Machine-learning estimates (not calculations)

InSbO4 (110) surface in I-4 by ML-r²SCAN+rVV10 => surface energy per unit area 0.62 J m⁻²
BiCuGa2Te4 (001) surface in I-42m by ML-r²SCAN => surface energy per unit area 0.24 J m⁻²